Machine-learning estimates, not calculations

1. TiSi2(010) [Cmcm] grown on cubic RbCaF3(100): ML-r2SCAN+rVV10 (remark: this method failed a lab check: work of separation) W_sep 1.02 J m-2